amorphous (CaO)<sub>0.57</sub>(HfO<sub>2</sub>)<sub>0.43</sub> / ML-r²SCAN+rVV10 (remark: a learned potential made the glass) / E-modulus 96 GPa
KGd<sub>3</sub>S<sub>4</sub>F<sub>2</sub> [P-3m1, No. 164] / ML-r²SCAN+rVV10 / hole eff. mass 1.2 m0
Fm-3m Rb₂PtCl₆ (110)/Fd-3m Si (100) interface, coincidence cell 3 / ML-r²SCAN+rVV10 with HSE06 band edges / valence band offset (Rb<sub>2</sub>PtCl<sub>6</sub> relative to Si) -1.7 eV
amorphous (HfO<sub>2</sub>)<sub>0.634</sub>(GeO<sub>2</sub>)<sub>0.273</sub>(Al<sub>2</sub>O<sub>3</sub>)<sub>0.093</sub> / ML-r²SCAN+rVV10 (remark: a learned potential made the glass) / mass density (ρ) 7.3 g cm⁻³
Co(0001) on ruthenium diboride-structured OsB<sub>2</sub>(110) / ML-r²SCAN+rVV10 (remark: this method failed a lab check) / W<sub>sep</sub> 4.2 J/m^2
SnIn<sub>2</sub>O<sub>4</sub> [Pnma, No. 62] / ML-hybrid DFT (HSE06) / estimated electronic band gap 2.0 eV
amorphous Al70B25Li5 oxide / ML-r²SCAN+rVV10 (remark: a learned potential made the glass) / E-modulus 125 GPa
R-3m Sr2NI(10-14) on R-3m RbLaS2(10-14) / ML-r²SCAN+rVV10 with HSE06 band edges / valence band offset (Sr<sub>2</sub>NI relative to RbLaS<sub>2</sub>) 1.0 eV
SrCuSe<sub>3</sub> (001) [P2<sub>1</sub>, No. 4] / ML-r²SCAN+rVV10 / surface energy 0.5 J/m^2
Cs2ZrF6 [P-3m1], (0001) surface / ML-DFT (r2SCAN) / ΔE_H* (r2SCAN) 2.0 eV
CaBO2 [I-42d], interstitial B / ML-r²SCAN with HSE06 band edges (remark: further charges may be stable) / ε(+/0) − E<sub>v</sub> 1.5 eV
LaMg<sub>6</sub>Pt<sub>7</sub>Au [Pbam, No. 55] / ML-DFT (r2SCAN) / estimated electronic band gap 0.0 eV